{"compound": "Na(110)/LiTaO3(10−10) (lithium niobate structure)", "method": "ML-r2SCAN+rVV10", "remark": "this method failed a lab check", "work of separation [J/m²]": 0.72}
{"compound": "Y3Sn2Ge3W4Au4", "space_group": "Immm", "method": "ML-r²SCAN", "estimated band gap [eV]": 0.00}